Machine-learning estimates for possibly hypothetical materials (not calculations).

We ran ML-DFT-r2SCAN on CsSbTeO₆ [P312] and found that its effective mass of holes is 8.3 mₑ.
We ran ML-DFT-r2SCAN on the interchange of one In atom and one Y atom in Y₂BiInO₇ [C222₁] (charge: 0) and found that its formation energy of a pair of neighbouring anti-site defects is 0.83 eV.
We ran ML-DFT-r2SCAN on Pr₂Sn₂O₇ [P3̄m1] and found that its B0 is 176 GPa.
We ran ML-DFT-r2SCAN on the (112) surface of Ti2Ru3Al [P4/mmm] and found that its surface energy σ is 2.76 J m⁻².